Within ML-r²SCAN, Sr2MnZn3Sn4 in P-4m2 is found to have an estimated energy gap of 0.00 eV. Mn7Sn9Ru14PtRh3 in C2 was studied in ML-GGA-PBEsol, where its modulus of rigidity (G) equals 98 GPa. Within ML-r²SCAN, La2In2GeTe8 in P2_1, monoclinic (for T = 300 K) is found to have a kL (no isotope scattering) of 0.62 W m-1 K-1. ZnGe6Se7 in R3, rhombohedral was studied in ML-r2SCAN+rVV10, where its bulk modulus K equals 30.0 GPa. Within ML-r2SCAN on a learned potential's paths, Sr migration by the vacancy mechanism in SrSeO3 in Pnma (charge: 2, path: the easiest) is found to have a migration energy ΔEm of 1.63 eV. Within ML-r2SCAN+rVV10, Si–Al–O–N glass (24.5 at.% Si, 12.1 at.% Al, 55.8 at.% O and 7.6 at.% N) (remark: a learned potential made the glass) is found to have a tensile modulus of 101 GPa. Within ML-r2SCAN+rVV10 with HSE06 band edges, substitutional Fe on the Sc site in ScAsS3 in Pnma, orthorhombic (remark: further charges may be stable) is found to have a trap level Et − Ev (+/0) of 0.38 eV. Sc2HfPd3Ge3 (001) in Amm2, orthorhombic was studied in an ML model of the study of adsorption in HSE06+D4 (starting from r2SCAN's structures), where its F* adsorption energy ΔE_ads (hybrid DFT, HSE06+D4) equals -2.27 eV. the interface between CaTi and a-Al2O3 was studied in ML-r²SCAN (remark: a learned potential made the glass), where its work per unit area to separate the interface without relaxation equals 2.96 J m-2. Within ML-r²SCAN, the interface between CuTi and a-HfSiO4 (remark: a learned potential made the glass) is found to have a work per unit area to separate the interface without relaxation of 2.28 J m-2. Within ML-r²SCAN, Rh5Ir2Pt in I4/mmm, tetragonal is found to have a bulk modulus K of 305 GPa. NaCaPaS4 (010) in Imma, orthorhombic was studied in ML-r2SCAN+rVV10, where its valence band maximum below the vacuum level equals 5.74 eV. R-3m RbDyO2(10-11) on I4/mmm Ca4Sb2O(001) was studied in ML-r2SCAN+rVV10 with HSE06 band edges (remark: 4f levels left out), where its VBO (RbDyO2 relative to Ca4Sb2O) equals -3.60 eV. Within ML-r2SCAN+rVV10, K4AsBr3 (011) in P2_1, monoclinic is found to have a surface energy per unit area of 0.22 J m-2. Within ML-r2SCAN+U, MoO3 in Pna2_1, orthorhombic (remark: without LO-TO splitting) is found to have an ω_max(Γ) of 1044 1/cm. Al–Mg–Si–Ta–O glass (16.6 at.% Al, 14.5 at.% Mg, 6.1 at.% Si, 3.2 at.% Ta and 59.6 at.% O) was studied in ML-HSE (remark: a learned potential made the glass), where its estimated bandgap with tail states equals 5.22 eV. Within ML-HSE, Ca3MgTi2O8 in P2_1/c, monoclinic is found to have an estimated energy gap of 5.76 eV. Within ML-r2SCAN+U, Ba4Sr5Mn2V14O48 in P-1 is found to have a bulk modulus K of 61 GPa. Sr2NbO4 (001) in I4/mmm, tetragonal was studied in ML-r²SCAN, where its surface energy per unit area equals 0.80 J m-2. Within ML-r2SCAN with HSE06's shift, Ge–Si–Zn–O glass (20.4 at.% Ge, 7.9 at.% Si, 7.5 at.% Zn and 64.2 at.% O) (remark: a learned potential made the glass; this method failed a lab check) is found to have an estimated Eg (Tauc) of 4.32 eV. Ba12Zn4Ga2Pt5W in P4/mmm, tetragonal was studied in ML-r²SCAN, where its modulus of rigidity (G) equals 14.5 GPa. Substitutional Co on the Ga site in GaAlAs2 in I-42d, tetragonal (under the most favorable growth conditions for the defect) was studied in ML-r2SCAN with HSE06 band edges (remark: further charges may be stable), where its E_form (EF at midgap) equals 0.91 eV. Within ML-r²SCAN, ZnIrPt2SO9 in P-1, triclinic is found to have a bulk modulus K of 168 GPa. Within ML-r²SCAN, CaMnN3 in Cmcm, orthorhombic is found to have an estimated energy gap of 0.00 eV.